Surrogate-model predictions

Compound; Method; Interface separation energy [J/m^2]
Co2AlSi2(0001)/PtSi(011); ML-r2SCAN+rVV10; 2.6